Estimates, from a fitted model

# ML-estimated Young's modulus [GPa]
Mn3SiRh: 210
AlBMo0.4Cl0.6: 160
Ti0.99W0.01C: 470
GaFe3B: 230
MoTc: 260
In3Ir4: 200
Mn3IrP: 210
Ba3Hf2Bi2Se10: 57